Estimated by a model fitted to DFT

Compound  Symmetry  System  Theory  Result
ZnO  P63mc  vacancy-mediated Ba diffusion, wurtzite, on Zn's site, paired with a vacancy of Zn, charge -2  ML-HSE06  activation energy for migration 1.84 eV
wurtzite GaN  -  vacancy-assisted O on N sites (with V_N), q = 0  ML-estimated r2SCAN  migration barrier 4.31 eV
NiSi2  -  O on Ni moving with a neighbouring V_Ni, fluorite-type  ML-predicted r2SCAN  rate-limiting migration barrier 2.88 eV
SiGe  F-43m  Se migration by the interstitial mechanism, ordered zinc-blende, charge +2  surrogate HSE06  migration barrier 1.46 eV
C  Fd-3m  Ni_i carrying total charge +1, diamond-cubic  estimated HSE06  migration enthalpy 0.97 eV
ZnSe  F-43m  interstitial Sb diffusion, zinc-blende, charge +1  estimated HSE06  rate-limiting migration barrier 0.63 eV
Hf0.5Zr0.5O2 in hafnia's polar orthorhombic form, with Hf and Zr in alternate (001) planes  -  +1 state of P_int  ML-r2SCAN  kinetic barrier to long-range diffusion 1.05 eV
Cu2O  Pn-3m  +3 state of In interstitial, cuprite  ML-r2SCAN  migration enthalpy 0.59 eV
SnO  -  Te_i [+6], tetragonal  surrogate r2SCAN  kinetic barrier to long-range diffusion 1.78 eV
La2O3  P-3m1  Cu migration by the interstitial mechanism, hexagonal, charge -1  ML-estimated r2SCAN  energy barrier for diffusion (excluding formation) 0.75 eV
wurtzite AlN  -  interstitial O atom [+2]  estimated HSE06  activation energy for migration 2.45 eV
HfO2  -  interstitial In carrying total charge +3, monoclinic  ML-predicted HSE06  kinetic barrier to long-range diffusion 2.37 eV